- SrSnSe2 [R-3m]: ML-r2SCAN incompressibility 48.1 GPa
- tetragonal cesium gold chloride Cs2AuCl5 [I4mm, no. 107]: ML-r2SCAN+rVV10 m_e* 3.6 m0
- V3Si(100) (Pm-3n) contact on MoTe2(0001) (P63/mmc): ML-r2SCAN+rVV10 with HSE06 band edges (remark: this method failed a lab check) electron injection barrier 0.44 eV
- orthorhombic barium silver lead sulfide BaAg2PbS4 [I222, no. 23]: an ML model of an optimally tuned hybrid with spin-orbit coupling predicted band gap 1.08 eV
- orthorhombic nickel yttrium oxide Ni2YO3 [Immm, no. 71]: ML-r2SCAN shear modulus 68 GPa
- tetragonal C6H2N3O7Tl [P-4, no. 81]: ML-r2SCAN+rVV10 m_e* 6.6 m0
- hexagonal magnesium boride MgB2(10-10) [P6/mmm, no. 191]: ML-r2SCAN work function φ 3.73 eV
- triclinic FeCd2(PO4)2 [P-1, no. 2]: ML-r2SCAN and HSE06 static k value 9.0
- tetragonal Ta4Mn24NbSn6Pt3 [P4/mmm, no. 123]: ML-r2SCAN Drude plasma energy ħΩ_p 2.25 eV
- MgCl2 [P3121]: ML-r2SCAN hole mass 4.9 m0
- interface between LaB6 and Ga2AsSb(001): ML-r2SCAN specific interface energy γ_i 1.01 J/m^2
- tetragonal MgLaBi intermetallic [I4/mmm, no. 139]: ML-r2SCAN+rVV10 formation energy per atom -0.76 eV per atom
- YAg on Si(001), with segregated Ag: ML-r2SCAN specific interface energy γ_i -0.27 J/m^2
- orthorhombic zirconium tantalum germanide Zr2Ta3Ge4(101) [Pnma, no. 62]: ML-r2SCAN surface energy 1.84 J/m^2
- interface between TaMoN and AlGaN2(000-1): ML-r2SCAN specific interface energy γ_i -0.47 J/m^2
- orthorhombic YTe3As3S(010) [Pnma, no. 62]: ML-r2SCAN surface energy 0.17 J/m^2
- tetragonal scandium palladium hydride Sc7Pd3H8 [P4/mmm, no. 123]: ML-r2SCAN Drude plasma energy ħΩ_p 3.47 eV
- ZnWO4(010) (P2/c)/La2O3(110) (Ia-3): ML-r2SCAN+rVV10 with HSE06 band edges valence-band edge of the film above that of the substrate -1.21 eV
- rhombohedral La4Ir2Zn3 intermetallic [R-3m, no. 166]: ML-r2SCAN Drude plasma energy ħΩ_p 3.03 eV
- Al0.53La0.36Si0.11O1.56 glass: an ML model of a learned potential density 4.29 g/cm3
- Cd6CoCu7Ir4Pt5 [R-3m]: ML-r2SCAN Drude plasma energy ħΩ_p 3.81 eV
- Ba4Sb6O19 [I23], Ca on Ba's site: ML-r2SCAN with HSE06 band edges (remark: further charges may be stable) (0/1+) charge transition level above the VBM 0.49 eV
- Cs2Ni2RhS4 [Fmmm]: ML-r2SCAN+rVV10 predicted band gap 0.23 eV
- Al2O3(01-12) (R-3c)/Al6Ge5(10-11) (R-3c): ML-r2SCAN+rVV10 with HSE06 band edges valence-band edge of the film above that of the substrate -4.68 eV
- tetragonal lanthanum iridium germanide LaIrGe [P4/nmm, no. 129]: ML-r2SCAN incompressibility 80 GPa
- I-doped Ni at 650 K: ML-r2SCAN grain boundary segregation free energy -1.32 eV
- triclinic BNSeO5F2 [P1, no. 1]: ML-HSE06 predicted band gap 4.27 eV
- GaAs/GaAs0.3125Sb0.6875 on GaAs(001): ML-HSE06+SOC (remark: this method failed a lab check) conduction-band edge of the second layer above that of the first layer 0.19 eV
- Fm-3m NaBr(100) on Cmc21 Sr2Nb2O7(010): ML-r2SCAN+rVV10 with HSE06 band edges valence-band edge of the film above that of the substrate 0.87 eV
- monoclinic NaLi2Tl4AgF16 [Pm, no. 6]: ML-r2SCAN m_e* 0.57 m0
- silicon lanthanum boron oxynitride glass (La/(Si+La+B) = 0.26, B/(Si+La+B) = 0.07, N/(N+O) = 0.44): ML-r2SCAN+rVV10 (remark: a learned potential made the glass) ΔE_f -2.29 eV per atom
- a-Al0.6Ga0.4O1.5/GaAs insulator-semiconductor interface: ML-r2SCAN with hybrid band edges (remark: a learned potential made the glass; this method failed a lab check) conduction-band edge of the insulator above that of the semiconductor 1.00 eV